Machine-learning estimates, not calculations

Crystal	Symmetry	Case	Theory	Remark	Result
ZnS	-	0 state of the Ru interstitial, zinc-blende	estimated r2SCAN	-	migration barrier 0.96 eV
ZrSiO4	I41/amd	substitutional B on the Si site with Mg on the Si sublattice as its nearest neighbour	surrogate HSE06	-	reaction energy gain for B_Si(-1) + Mg_Si(0) → B_Si–Mg_Si(-1) 1.03 eV
Si-I	-	N_Si-Co_i complex	ML-HSE06	-	energy gain upon N_Si(-1) + Co_i(+1) → N_Si–Co_i(0) 1.57 eV
polar orthorhombic HfO2	-	Co atom at an interstitial site with charge +2	ML-estimated r2SCAN	-	long-range migration barrier 2.63 eV
bixbyite In2O3	-	vacant In site and Hf substituting for In on neighbouring sites	surrogate HSE06	-	pair binding energy at total charge +2 0.15 eV
anatase TiO2	I41/amd	Re occupying one Ti site paired with one N atom in place of a host O atom at nearest-neighbour distance	surrogate HSE06	-	binding energy evaluated at the conduction band's bottom 0.28 eV
germanium	-	Sb_Ge substitution beside fluorine replacing a germanium atom	surrogate HSE06	shallow levels aren't counted	transition level above valence band (+2/+1) 0.23 eV
orthorhombic NiSi	-	W on Ni moving with a neighbouring V_Ni	ML-r2SCAN	-	energy barrier for diffusion (excluding formation) 2.47 eV
orthorhombic Si2N2O	-	substitutional Cl on the N site in the first coordination shell of one Nb atom in place of a host Si atom	estimated HSE06	shallow levels aren't counted	+1/-1 level relative to the VBM 4.46 eV
β-Si3N4	-	In occupying one Si site and Zr occupying one Si site side by side	ML-estimated HSE06	-	binding energy for In_Si(-1) + Zr_Si(0) → In_Si–Zr_Si(-1) -0.08 eV
zinc-blende GaSb	F-43m	interstitial C atom as a nearest neighbour of the Ca-on-Ga substitution	ML-predicted HSE06	-	charge-conserving binding energy for Ca_Ga(-1) + C_i(0) → Ca_Ga–C_i(-1) 0.42 eV
zinc-blende GaAs	-	C_i defect in the first coordination shell of substitutional In on the Ga site	ML-predicted HSE06	shallow levels aren't counted	energy of the +1/0 transition above the valence band top 0.25 eV
β-Ga2O3	-	nearest-neighbour configuration of one Si atom in place of a host O atom and the Zr-on-Ga substitution	ML-predicted HSE06	shallow levels aren't counted	+1/-1 thermodynamic level (from VBM) 3.17 eV
rutile SnO2	-	Y_Sn–V_Sn pair in the -5 charge state	ML-estimated HSE06	-	long-range migration barrier 2.78 eV
zircon-type HfSiO4	-	N_O-Fe_i pair	ML-predicted HSE06	-	binding energy (positive if they attract) (between neutral defects) 2.69 eV
3C-SiC	-	Cd_Si with a neighbouring V_Si with charge -2	ML-HSE06	-	migration barrier 4.1 eV